Estimated by a model fitted to DFT

* monoclinic HfO2, Ca on Hf's site next to Cu on Hf's site: ML-HSE06 (remark: shallow levels aren't counted) -4/-5 level, VBM-referenced 3.75 eV